Approximate values from a learned model for materials that may not exist (not first-principles results):

| crystal | symmetry | system | method | result |
|---|---|---|---|---|
| Pr<sub>2</sub>InGe<sub>2</sub> (001) surface | P4/mbm | - | ML-RPBE | RPBE adsorption energy of H -0.2 eV |
| VCu5Au6 | Immm | (011) surface | ML-RPBE | RPBE adsorption energy of O 0.0 eV |
| Sr<sub>4</sub>GeSi<sub>3</sub> (100) surface | Pmm2 | - | an ML model of the study of adsorption in HSE06 (starting from r2SCAN's structures) | energy of hydrogen adsorption with the Heyd–Scuseria–Ernzerhof (HSE06) functional -0.6 eV |
| ScPd<sub>8</sub>Al<sub>2</sub> (123) surface | Immm | - | ML-r2SCAN | r2SCAN-calculated adsorption energy E<sub>ads</sub> for CO -1.7 eV |
| Hf<sub>5</sub>NiPb<sub>3</sub> (10-10) surface | P6<sub>3</sub>/mcm | - | ML-r2SCAN | r2SCAN-calculated adsorption energy E<sub>ads</sub> for CH<sub>3</sub> -0.2 eV |
| Zr<sub>3</sub>Au<sub>2</sub>Ga<sub>3</sub> (10-10) surface | P-62m | - | ML-RPBE | RPBE adsorption energy of O -2.4 eV |
| CsAg<sub>2</sub>Te<sub>2</sub> (100) surface | I4/mmm | - | ML-RPBE | RPBE-calculated adsorption energy E<sub>ads</sub> for OOH 4.1 eV |
| Y3Ga4Ge2 | P-62m | (21-31) surface | an ML model of the study of adsorption in HSE06 (starting from r2SCAN's structures) | energy of nitrogen adsorption with the Heyd–Scuseria–Ernzerhof (HSE06) functional -0.8 eV |
| P8Au | I4/mmm | (301) surface | ML-BEEF-vdW, on RPBE's structures | COOH adsorption energy (BEEF-vdW) -0.4 eV |
| Ca6HfO8 | Fm-3m | (111) surface | ML-RPBE | RPBE adsorption energy of N 0.7 eV |
| Ti<sub>4</sub>CuGe<sub>5</sub>Sb<sub>5</sub> (100) surface | Fmmm | - | an ML model of the study of adsorption in HSE06 (starting from r2SCAN's structures) | energy of oxygen adsorption with the Heyd–Scuseria–Ernzerhof (HSE06) functional -0.9 eV |
| Ti4Ta2C4Sb3 | P-6m2 | (11-22) surface | an ML model of the study of adsorption in HSE06+D4 (starting from r2SCAN's structures) | HSE06+D4 adsorption energy of hydrogen -0.7 eV |
| La6ZnN2 | I4/mmm | (112) surface | ML-RPBE | RPBE adsorption energy of H -0.8 eV |
| AcAl3 | Cmcm | (010) surface | ML-RPBE | RPBE adsorption energy of C 2.4 eV |
| Al<sub>5</sub>Fe<sub>3</sub>Co<sub>4</sub>Si<sub>2</sub> (110) surface | Cmcm | - | ML-r2SCAN | r²SCAN adsorption energy of H -0.7 eV |
| BaLaGaO4 | P212121 | (100) surface | an ML model of the study of adsorption in HSE06+D4 (starting from r2SCAN's structures) | HSE06+D4 adsorption energy of fluorine 0.0 eV |
| V2CuSb3 | P-4m2 | (001) surface | ML-RPBE | RPBE-calculated adsorption energy E<sub>ads</sub> for OH 0.2 eV |
| Co<sub>2</sub>Fe<sub>5</sub> (0001) surface | P6<sub>3</sub>/mmc | - | an ML model of the study of adsorption in HSE06+D4 (starting from r2SCAN's structures) | HSE06+D4 adsorption energy of hydrogen -0.8 eV |
| CsCl-type thorium mononitride (211) surface | - | - | ML-RPBE | RPBE adsorption energy of N -1.7 eV |
| CaScSn (111) surface | P4/nmm | - | an ML model of the study of adsorption in HSE06 (starting from r2SCAN's structures) | energy of hydrogen adsorption with the Heyd–Scuseria–Ernzerhof (HSE06) functional -1.0 eV |
| Zr9Nb3Zn2Fe12Pd4 | P42/n | (120) surface | ML-r2SCAN | r²SCAN adsorption energy of H -1.0 eV |
| Sr<sub>4</sub>Ga<sub>2</sub>Ag<sub>3</sub>Sb<sub>6</sub> (211) surface | I4/mcm | - | an ML model of the study of adsorption in HSE06 (starting from r2SCAN's structures) | CH<sub>3</sub> adsorption energy (HSE06) 0.5 eV |
| Pd2Rh3UZn2(112) slab | I4/mmm, tetragonal | - | ML-RPBE | RPBE adsorption energy of H -0.4 eV |
| Ti<sub>2</sub>Cd<sub>2</sub>B<sub>3</sub> (10-11) surface | R-3m | - | ML-r2SCAN | r²SCAN adsorption energy of H -0.7 eV |